Source of all values: a machine-learned model estimating the named method's output, not calculations or measurements. Some random noise has been added.

Method: ML-predicted r2SCAN; property: minimum segregation energy (interface minus semiconductor interior, at the most favourable site); structure: substitutional B on the Si site at an interface site in the Na/SiGe(001) stack (remark: an idealized interface); value: about -0.1 eV.
We report the ML-predicted r2SCAN interfacial segregation energy (energy at the preferred interface site, taking the semiconductor interior as zero) for Cr at an interstitial site at the interface between ScSi (CrB type) and Si(111) (remark: an idealized interface) as about -1.6 eV.
Our ML-predicted r2SCAN estimate of the dopant segregation energy (best interface site relative to the semiconductor interior, negative if the interface is preferred) for the P-on-Ge substitution placed at the Mo3Si-on-Ge(001) interface (remark: an idealized interface) is -1.82 eV.
For Zn on the Si sublattice in the interfacial region of amorphous Si0.9Ge0.1O2/Si(001) (remark: an idealized interface; a learned potential made the glass), ML-predicted r2SCAN gives the segregation energy as -1.2 eV.
Our ML-predicted r2SCAN estimate of the interface segregation energy (referenced to the dopant inside the semiconductor, negative if the best interface site attracts it) for interstitial Fe at the interface between amorphous Hf0.5Zr0.5O1.45N0.36 and Si(001) (remark: an idealized interface; a learned potential made the glass) is -0.2 eV.
Q: What is the ML-predicted r2SCAN best-site segregation energy (interface minus semiconductor interior) for the Ni interstitial at the buried interface of CaGe-covered Ge(110) (remark: an idealized interface)? A: -0.66 eV.
For the C_Si substitutional defect at the WB (relaxed from COD 9008954)/Si(001) interface (remark: an idealized interface), ML-predicted r2SCAN gives the interfacial segregation energy (energy at the preferred interface site, taking the semiconductor interior as zero) as about -1.0 eV.
We consider interstitial Fe at the plane of contact between PtSi and SiGe(110) (remark: an idealized interface), for which the ML-predicted r2SCAN dopant segregation energy (best interface site relative to the semiconductor interior, negative if the interface is preferred) is -1.4 eV.
ML-predicted r2SCAN puts the bulk-to-interface transfer energy (dopant energy at the best interface site minus that in the semiconductor) for substitutional Ga at the boundary between Si(001) and a film of CaBi2 (remark: an idealized interface) at about -1.1 eV.
The entry for the amorphous Ga2O3/Si(001) interface with Ru at an interstitial site (remark: an idealized interface; a learned potential made the glass) records the ML-predicted r2SCAN interfacial segregation energy (energy at the preferred interface site, taking the semiconductor interior as zero) as -0.3 eV.
